# Predictions of a model fitted to DFT

GeP (germanium phosphide) (C2/m), Si atom occupying a P lattice site, in the growth that favours it most
functional: ML-r2SCAN+rVV10 with HSE06 band edges
remark: further charges may be stable
defect formation energy with EF halfway between the VBM and CBM: 1.0 eV

HgCu2SiTe2S2 (C2), H interstitial
functional: an ML model of the study of a defect (r2SCAN, against HSE06's band edges)
remark: further charges may be stable
E_f(defect) at EF = (EV + EC)/2 for the most favorable chemical potentials: 1.5 eV

Ag3Cu3P2S8 (P1), interstitial Zn
functional: an ML model of the study of a defect (r2SCAN, against HSE06's band edges)
remark: further charges may be stable
E_f(defect) at EF = (EV + EC)/2 for the most favorable chemical potentials: 3.1 eV

CaBaB2O5 (P21/c), H interstitial
functional: an ML model of the study of a defect (r2SCAN, against HSE06's band edges)
remark: further charges may be stable
E_f(defect) at EF = (EV + EC)/2 for the most favorable chemical potentials: 1.5 eV